Machine-learning estimates, not calculations

Compound; Functional; Remark; Work of separation [J/m²]
tetragonal CdZnTe₂(100) [zincblende (110)]/rock-salt potassium iodide (110) stack; surrogate r²SCAN+rVV10; -; 0.21
tetragonal bismuth oxytelluride (101)/rhombohedral strontium nitride iodide (0001) stack; surrogate r²SCAN+rVV10; -; 0.21
yttrium(0001)/rock salt-type zirconium nitride (001); surrogate r²SCAN+rVV10; this method has passed no lab check, and failed one on pairs that react; 2.39
Cmcm ScSi(111) on I-4 Zr3Te(110); surrogate r²SCAN+rVV10; -; 2.88
cubic cesium hydride (110)/zinc-blende aluminum antimonide (110) stack; surrogate r²SCAN+rVV10; -; 1.17
P63/mmc Ti2GaC(0001) on P-3m1 MgCl2(0001); surrogate r²SCAN+rVV10; this method failed a lab check: work of separation; 0.44
CsCl-type YbPd(110)/hexagonal ruthenium(0001) stack; surrogate r²SCAN+rVV10; -; 3.15
cubic Mo₃Ge(100)/tetragonal Zr₃Si(100) stack; surrogate r²SCAN+rVV10; -; 4.39
C2/m Ni3Sn4(001) on Pm-3m YbIn(110); surrogate r²SCAN+rVV10; -; 2.07
Pt₃Sn(111)/Sr-terminated cubic perovskite-type strontium molybdate(IV) (001); surrogate r²SCAN+rVV10; this method has passed no lab check, and failed one on pairs that react; 1.55
orthorhombic CsS(011)/tetragonal copper gallium sulfide (101) stack; surrogate r²SCAN+rVV10; -; 0.73
P213 CoSi(111) on C2/m Gd3BiO3(20-1); surrogate r²SCAN+rVV10; this method failed a lab check: work of separation; 2.41
tetragonal BST50(110) [perovskite (100)]/α-Mg₃Sb₂(0001) stack; surrogate r²SCAN+rVV10; -; 1.46
monoclinic zirconium tritelluride (101̄)/B2 TiRe(110) stack; surrogate r²SCAN+rVV10; -; 2.73
tetragonal hafnium oxide (100)/cubic strontium chloride (110) stack; surrogate r²SCAN+rVV10; -; 1.39
cubic YMg(111)/rhombohedral PdCoO₂(0001) stack; surrogate r²SCAN+rVV10; -; 5.07
Fm-3m Co2MnGa(110) on Pnma ZrGe(001); surrogate r²SCAN+rVV10; -; 2.95
bcc vanadium(110)/monoclinic Hf₂Te(100) stack; surrogate r²SCAN+rVV10; -; 2.81
monoclinic arsenic triselenide (010)/orthorhombic strontium zirconate (001) stack; surrogate r²SCAN+rVV10; -; 0.51
B2 VTc(111)/monoclinic niobium ditelluride (201̄) stack; surrogate r²SCAN+rVV10; -; 2.08
R-3m LaSb5O12(10-14) on I41/a SrMoO4(101); surrogate r²SCAN+rVV10; -; 0.53
tetragonal zinc fluoride (110)/cubic KHgF₃(100) stack; surrogate r²SCAN+rVV10; -; 1.09
tetragonal Cu₂HgGeS₄(110)/trigonal BaMg₂P₂(0001) stack; surrogate r²SCAN+rVV10; -; 0.93
Fm-3m HoTe(100) on R-3c AlF3(01-12); surrogate r²SCAN+rVV10; this method failed a lab check: work of separation; 0.71